Surrogate-model predictions

Formula & Method & Remark & Result \\
\hline
YSi$_2$(001) (I4$_1$/amd) deposited on NdPt$_2$(100) (Fd$\bar{3}$m) & estimated r²SCAN+rVV10 & - & interface separation energy 3.6 J m-2 \\
TiO$_2$(101) (I4$_1$/amd) deposited on TiNiSn(110) (F$\bar{4}$3m) & estimated r²SCAN+rVV10 & - & interface separation energy 1.7 J m-2 \\
Zr(10$\bar{1}$0) (P6$_3$/mmc) deposited on LaNbO$_4$(110) (C2/c) & estimated r²SCAN+rVV10 & this method failed a lab check: work of separation & interface separation energy 1.6 J m-2 \\
Pnma Nb2C(100) on Fm-3m Au(111) & estimated r²SCAN+rVV10 & - & interface separation energy 3.3 J m-2 \\
Ti$_2$GaN(0001) (P6$_3$/mmc) deposited on TbZn(111) (Pm$\bar{3}$m) & estimated r²SCAN+rVV10 & - & interface separation energy 3.3 J m-2 \\
tugarinovite-type MoO$_2$($\bar{1}$01) covered by In(101) & estimated r²SCAN+rVV10 & this method has passed no lab check, and failed one on pairs that react & work of interfacial separation per unit area 0.7 J m-2 \\
YPt$_2$(110) (Fd$\bar{3}$m) deposited on Cs$_2$TeCl$_6$(110) (Fm$\bar{3}$m) & estimated r²SCAN+rVV10 & this method failed a lab check: work of separation & interface separation energy 1.4 J m-2 \\
P6422 TaSi2(10-10) on F-43m CdTe(100) & estimated r²SCAN+rVV10 & this method failed a lab check: work of separation & interface separation energy 1.3 J m-2 \\
CoSi$_2$(110) (Fm$\bar{3}$m) deposited on Ir$_3$Si(101) (I4/mcm) & estimated r²SCAN+rVV10 & - & interface separation energy 4.5 J m-2 \\
Ti$_2$N(110) (P4$_2$/mnm) deposited on HfRu(100) (Pm$\bar{3}$m) & estimated r²SCAN+rVV10 & - & interface separation energy 4.8 J m-2 \\
wolframite-type MgWO$_4$(010) covered by Sr(111) & estimated r²SCAN+rVV10 & this method failed a lab check: a work of adhesion's change between two substrates & work of interfacial separation per unit area 1.2 J m-2 \\
Zr$_2$InN(0001) (P6$_3$/mmc) deposited on Hf$_3$AlN(001) (Cmcm) & estimated r²SCAN+rVV10 & - & interface separation energy 3.6 J m-2 \\
P63/mcm Hf5Si3(0001) on Fd-3m LaNi2(111) & estimated r²SCAN+rVV10 & - & interface separation energy 3.4 J m-2 \\
CaMoO$_4$(101) (I4$_1$/a) deposited on SrMoO$_4$(101) (I4$_1$/a) & estimated r²SCAN+rVV10 & - & interface separation energy 1.2 J m-2 \\
PtSn$_2$(111) (Fm$\bar{3}$m) deposited on La$_2$BiO$_2$(103) (I4/mmm) & estimated r²SCAN+rVV10 & - & interface separation energy 0.9 J m-2 \\
Ru$_2$Si(100) (Pnma) deposited on Pb(111) (Fm$\bar{3}$m) & estimated r²SCAN+rVV10 & - & interface separation energy 2.7 J m-2 \\
P42/mnm GeO2(100) on F-43m ZnSe(100) & estimated r²SCAN+rVV10 & - & interface separation energy 0.4 J m-2 \\
ZrGe(001) (Pnma) deposited on BaZnOS(011) (Cmcm) & estimated r²SCAN+rVV10 & this method failed a lab check: work of separation & interface separation energy 1.4 J m-2 \\
R-3m LaCuO2(01-12) on P63mc InN(11-20) & estimated r²SCAN+rVV10 & - & interface separation energy 1 J m-2 \\
ScNi$_2$(111) (Fd$\bar{3}$m) deposited on MgAg(111) (Pm$\bar{3}$m) & estimated r²SCAN+rVV10 & - & interface separation energy 3.3 J m-2 \\
Pnma TiB(210) on Pm-3m TiTc(110) & estimated r²SCAN+rVV10 & - & interface separation energy 4.6 J m-2 \\
Mo$_2$C(111) (Pbcn) deposited on RbO(011) (Immm) & estimated r²SCAN+rVV10 & this method failed a lab check: work of separation & interface separation energy 1 J m-2 \\
CuAu(101) (P4/mmm) deposited on AuSn$_4$(001) (Ccce) & estimated r²SCAN+rVV10 & - & interface separation energy 1.6 J m-2 \\
Zr$_3$AlN(001) (Cmcm) deposited on TaN(10$\bar{1}$0) (P$\bar{6}$2m) & estimated r²SCAN+rVV10 & - & interface separation energy 4.1 J m-2 \\